{"compound": "BaMo2O6", "space_group": "I4/mmm", "method": "ML-r2SCAN", "reflectance at 550 nm [%]": 12.5}
{"compound": "YMnRuGe2", "space_group": "I-4m2", "method": "ML-r2SCAN", "DOS(EF) [per eV per atom]": 0.332}
{"compound": "LaZn2Fe2Cu6Ru", "space_group": "C2/m", "method": "ML-r2SCAN", "highest spin moment in any atom-centred sphere [Bohr magnetons]": 2.83}
{"compound": "GaZn5", "space_group": "C2/m", "method": "ML-r2SCAN", "ε″ (interband, 0.75 eV)": 43.4}
{"compound": "BaHLi2P", "space_group": "Cmcm", "method": "ML-r2SCAN shifted to the HSE06 gap", "index of refraction along c at a wavelength of 589 nm": 2.91}
{"compound": "MnPd3Ti4", "space_group": "C2/m", "method": "ML-r2SCAN", "V/N [A^3/atom]": 15.1}
{"compound": "interface of AlAs0.3125Sb0.6875 with Al0.4375Ga0.5625As on a (001) GaAs substrate", "method": "ML-HSE06 with spin–orbit coupling", "estimated bandgap of the first layer [eV]": 0.88}
{"compound": "Ga2Sc", "space_group": "Imma", "method": "ML-r2SCAN", "solar-weighted absorptance of an optically thick sample [%]": 42.8}